# Neural-network predictions for real and hypothetical materials

| Crystal | Symmetry | Case | Method | Deepest defect level measured from the nearest band edge [eV] |
|---|---|---|---|---|
| alpha-Al₄SiC₄ | - | N interstitial defect | ML-r2SCAN, against HSE06's band edges | 0.74 |
| GaAl3Sb2As2 | C2 | interstitial Cl | ML-r2SCAN+rVV10, against HSE06's band edges | 0.61 |
| Cd₂Ge₂AsP₃ | C2, monoclinic | Cl interstitial defect | ML-r2SCAN, against HSE06's band edges | 0.388 |
| ZnAlPS | R3m, rhombohedral | Ge-on-P substitution | ML-r2SCAN, against HSE06's band edges | 1.15 |
| Ca3BiBr3 | P21/m | interstitial Ag | ML-r2SCAN+rVV10, against HSE06's band edges | 0.455 |
| SrBi₂O₄ | C2/m, monoclinic | Fe-on-Bi substitution | ML-r2SCAN+rVV10, against HSE06's band edges | 1.39 |
| CdSe | P6₃mc, hexagonal | Ca-on-Cd substitution | ML-r2SCAN, against HSE06's band edges | 0.202 |
| orthorhombic YCoO₃ | - | Pt-on-Y substitution | ML-r2SCAN, against HSE06's band edges | 1.34 |
| ordered Ga₀.₇₅Al₀.₂₅P | I-42m, tetragonal | Zn-on-Ga substitution | ML-r2SCAN, against HSE06's band edges | 0.182 |
| SrCa₂O₃ | Immm, orthorhombic | Ru interstitial defect | ML-r2SCAN, against HSE06's band edges | 2.12 |
| MnY₂O₄ | F-43m, cubic | missing O atom | ML-r2SCAN, against HSE06's band edges | 1.80 |
| BaTiO₃ | R3m, rhombohedral | N interstitial defect | ML-r2SCAN, against HSE06's band edges | 1.82 |
| Sr₃Ti₂O₇ | I4/mmm, tetragonal | Na-on-Sr substitution | ML-r2SCAN, against HSE06's band edges | 0.65 |
| ordered Ga₀.₂₅Al₀.₇₅N | Pm, monoclinic | Mn-on-Ga substitution | ML-r2SCAN, against HSE06's band edges | 2.37 |
| PdSi₆₄ | P-43m, cubic | Ca interstitial defect | ML-r2SCAN, against HSE06's band edges | 0.307 |
| Cu₂AlGaS₄ | I-4, tetragonal | P-on-S substitution | ML-r2SCAN+rVV10, against HSE06's band edges | 0.95 |
| Sr₃Al₂Sn₃O₁₂ | Ia-3d, cubic | B interstitial defect | ML-r2SCAN, against HSE06's band edges | 1.26 |
| Sr2IrTaO6 | P21/c | Na on Sr's site | ML-r2SCAN, against HSE06's band edges | 0.387 |
| Sc₂Ti₂O₇ | C2/m, monoclinic | Sn-on-Ti substitution | ML-r2SCAN, against HSE06's band edges | 1.04 |
| KHgCS3 | Cc | B on C's site | ML-r2SCAN+rVV10, against HSE06's band edges | 0.90 |
| HfTaGeBiO8 | I222 | interstitial Cl | ML-r2SCAN, against HSE06's band edges | 1.64 |
| BiLuO₃ | R3c, rhombohedral | Bi on the Lu site | ML-r2SCAN, against HSE06's band edges | 1.51 |
| SrSI | C2/m | P on S's site | ML-r2SCAN+rVV10, against HSE06's band edges | 1.65 |
| Cs₂Ca₂Ti₂Se₇ | P-3, trigonal | Ba-on-Cs substitution | ML-r2SCAN, against HSE06's band edges | 0.53 |
| In₂HgTiTe₃S | Cm, monoclinic | Al interstitial defect | ML-r2SCAN+rVV10, against HSE06's band edges | 0.286 |
| La₂MgS₄ | I-42d, tetragonal | Cu-on-Mg substitution | ML-r2SCAN, against HSE06's band edges | 1.28 |
| Cs₂TiMo₃O₁₂ | P321, trigonal | Zn-on-Ti substitution | ML-r2SCAN, against HSE06's band edges | 1.82 |
| cubic Zn₂Ti₃O₈ | - | Ba-on-Ti substitution | ML-r2SCAN, against HSE06's band edges | 1.81 |
| Ga4TiO8 | C2/m | interstitial F | ML-r2SCAN, against HSE06's band edges | 1.76 |
| ordered Sr₀.₇₅Ca₀.₂₅O | Pm-3m, cubic | Ti interstitial defect | ML-r2SCAN, against HSE06's band edges | 1.63 |
| Sr₂O₂(O₂) | C2/m, monoclinic | Na-on-Sr substitution | ML-r2SCAN, against HSE06's band edges | 1.47 |
| HfTi₂O₆ | P4₂/mnm, tetragonal | Al-on-Hf substitution | ML-r2SCAN, against HSE06's band edges | 0.56 |